# A fitted model's guesses for real and hypothetical materials

| Compound | Symmetry | Functional | Remark | Result |
|---|---|---|---|---|
| Zn0.3125Cd0.6875Se/GaAs on GaAs(001) | - | ML-HSE06 with spin–orbit coupling | this method failed a lab check | CBO (GaAs − Zn₀.₃₁₂₅Cd₀.₆₈₇₅Se) 0.44 eV |
| LiHf₂NiIr₂Al₃ | Amm2, no. 38 | ML-r2SCAN | - | modulus of rigidity (G) 60 GPa |
| hexagonal V₂AlC(0001) on a cubic Ge(111) substrate | - | ML-r2SCAN+rVV10 | this method failed a lab check | work of interfacial separation 3.43 J m-2 |
| Sm on top of InAlP₂(001) | - | ML-r2SCAN | - | interface energy -3.09 J m-2 |